Estimates for ideal, clean interfaces

formula & functional & remark & separation work [J/m^2] \\
\hline
ScNiSb(110) (F$\bar{4}$3m) covered by Fe(100) (Im$\bar{3}$m) & ML-r²SCAN+rVV10 & this method failed a lab check: work of separation & 2.76 \\